Surrogate-model predictions for possibly hypothetical materials (not simulated directly).

ML-DFT-r2SCAN gives InPt9Nb2 (P4/mmm) an ε″(633 nm) of 35.
ML-DFT-r2SCAN predicts that Al8NiHf3 (C2/m) has an ε″(633 nm) of 26.
ML-DFT-r2SCAN predicts that Ca2Pd2Ge3 (Cmcm) has an ε″(633 nm) of 15.
ML-DFT-r2SCAN gives Si4Ge2Pd6Au9 (P3m1) an ε″(633 nm) of 19.
ML-DFT-r2SCAN gives Zn2Cd6Ca (P4/mmm) an ε″(633 nm) of 20.
ML-DFT-r2SCAN gives Y8CAs3Se3 (R-3m) an ε″(633 nm) of 4.
ML-DFT-r2SCAN gives Zr6Ru5Ir (P-6m2) an ε″(633 nm) of 23.
ML-DFT-r2SCAN gives Ag4Hf (I4/m) an ε″(633 nm) of 24.
ML-DFT-r2SCAN gives In8Pd3 (C2/m) an ε″(633 nm) of 25.
ML-r2SCAN+rVV10 gives Rb5O2 (C2/m) an ε″(633 nm) of 0.
ML-DFT-r2SCAN predicts that Sn3AuPt4Ca2 (P-43m) has an ε″(633 nm) of 12.
ML-DFT-r2SCAN predicts that La3Cl2In3 (Cmcm) has an ε″(633 nm) of 16.
ML-DFT-r2SCAN gives Co2Eu(AsO4)2 (R-3m) an ε″(633 nm) of 0.
ML-r2SCAN+rVV10 gives Sr2IrBN (P4/mmm) an ε″(633 nm) of 6.
ML-DFT-r2SCAN predicts that Ni4Nb2CaGe2Si2 (Immm) has an ε″(633 nm) of 22.
ML-DFT-r2SCAN predicts that Y2Co5Ir5 (Pmmm) has an ε″(633 nm) of 28.
ML-r2SCAN+rVV10 predicts that La6S5F (R-3c) has an ε″(633 nm) of 2.
ML-DFT-r2SCAN gives Mg4Pd2ZnGa2 (P-1) an ε″(633 nm) of 24.
ML-DFT-r2SCAN predicts that Al2MgPt4Ge3 (P4mm) has an ε″(633 nm) of 18.
ML-DFT-r2SCAN gives SrMg4Au2 (P42/mnm) an ε″(633 nm) of 16.
ML-DFT-r2SCAN gives Pt2PdV (I4/mmm) an ε″(633 nm) of 39.
ML-DFT-r2SCAN gives InAg2Si (Pmmn) an ε″(633 nm) of 26.
ML-DFT-r2SCAN gives MnCuAs2 (P-3m1) an ε″(633 nm) of 20.
ML-DFT-r2SCAN predicts that GaInAuCa (Cmc21) has an ε″(633 nm) of 23.